Estimated by a model fitted to DFT

## ZrSiO4 (I41/amd), nearest-neighbor pair of a C interstitial and a missing O atom
ML-HSE06 results
binding energy (attraction positive) for v_O(0) + C_i(0) → v_O–C_i(0): 2.3 eV

## ZB GaAs, complex of the Ga vacancy and a Cl atom at an interstitial site
ML-predicted HSE06 results
binding energy of the 0 complex: 1.8 eV

## CaF2 (Fm-3m), Ba_Ca substitution next to substitutional Mg on the Ca sublattice
ML-estimated HSE06 results
binding energy (positive if they attract) (Fermi level at mid-gap): 0.31 eV

## monoclinic ZrO2, substitutional N on the O site as a nearest neighbour of a single Be atom replacing Zr
estimated HSE06 results
binding energy (positive if they attract) (Be_Zr(-1) + N_O(+2) → Be_Zr–N_O(+1)): 3.5 eV

## rhombohedral LaAlO3 (R-3c), single Na atom replacing La in the first coordination shell of substitutional Ga on the La site
estimated HSE06 results
remark: shallow levels aren't counted
0/-1 level relative to the VBM: 0.6 eV

## 4H-SiC, interstitial cobalt beside a manganese atom occupying a silicon site
ML-estimated HSE06 results
binding energy of the neutral pair: 2.34 eV

## fluorite CeO2, interstitial Cl and one H atom in an interstitial position side by side
surrogate HSE06 results
remark: shallow levels aren't counted
energy of the +3/+2 transition above the valence band top: 0.31 eV

## Si-I, H_i-Mn_i complex
surrogate HSE06 results
binding energy (positive if they attract) (Fermi level at the valence band's top): 0.57 eV